BaAu2O4 [I41/a], O vacancy by ML-r2SCAN with HSE06 band edges (remark: further charges may be stable) → acceptor ionization energy (1-/0) 2.2 eV
AlInO3 [P63/mmc], substitutional arsenic impurity at the oxygen site (As_O) by ML-HSE06 (remark: further charges may be stable) → acceptor ionization energy (1-/0) 2.9 eV
Rb2Ba2OTe2 [I4/mmm], Sb on O's site by ML-r2SCAN with HSE06 band edges (remark: further charges may be stable) → acceptor ionization energy (1-/0) 1.9 eV
MgAl3PTe4 [P1], C on P's site by ML-r2SCAN with HSE06 band edges (remark: further charges may be stable) → acceptor ionization energy (1-/0) 0.2 eV
CdTb2S4 [Pnma], sulfur-on-cadmium antisite defect (S_Cd) by ML-r2SCAN with HSE06 band edges (remark: further charges may be stable; 4f levels left out) → acceptor ionization energy (1-/0) 1.4 eV
InAg2BS4 [I-4], sulfur-on-boron antisite defect (S_B) by ML-r2SCAN with HSE06 band edges (remark: further charges may be stable) → acceptor ionization energy (1-/0) 0.9 eV
Ce2Te3 [R-3m], substitutional magnesium impurity at the cerium site (Mg_Ce) by ML-r2SCAN+rVV10 with HSE06 band edges (remark: further charges may be stable) → acceptor ionization energy (1-/0) 0.6 eV
Ca5Ga6O14 [Cmc21], Mg on Ga's site by ML-r2SCAN with HSE06 band edges (remark: further charges may be stable) → acceptor ionization energy (1-/0) 1.4 eV
InCdSbTe [R3m], substitutional sulfur impurity at the antimony site (S_Sb) by ML-r2SCAN+rVV10 with HSE06 band edges (remark: further charges may be stable) → acceptor ionization energy (1-/0) 1.0 eV
BAsO4 [P3121], substitutional nitrogen impurity at the oxygen site (N_O) by ML-r2SCAN with HSE06 band edges (remark: further charges may be stable) → acceptor ionization energy (1-/0) 3.3 eV
Cd5Tl2Te8 [I-4m2], substitutional arsenic impurity at the tellurium site (As_Te) by ML-r2SCAN with HSE06 band edges (remark: further charges may be stable) → acceptor ionization energy (1-/0) 0.1 eV
Rb2Se [Fm-3m], vacancy on the rubidium sublattice (V_Rb) by ML-r2SCAN+rVV10 with HSE06 band edges (remark: further charges may be stable) → acceptor ionization energy (1-/0) 1.2 eV
CuSrSF [P4/nmm], strontium-on-copper antisite defect (Sr_Cu) by ML-HSE06 (remark: further charges may be stable) → acceptor ionization energy (1-/0) 2.7 eV
Ti2HgO5 [P-1], substitutional nitrogen impurity at the oxygen site (N_O) by ML-DD-RSH-CAM (remark: further charges may be stable) → acceptor ionization energy (1-/0) 2.3 eV
Ge2Y2Te5 [P-3m1], vacancy on the yttrium sublattice (V_Y) by ML-HSE06 (remark: further charges may be stable) → acceptor ionization energy (1-/0) 0.0 eV
BaMoO4 [I41/a], Nb on Mo's site by ML-r2SCAN with HSE06 band edges (remark: further charges may be stable) → acceptor ionization energy (1-/0) 1.7 eV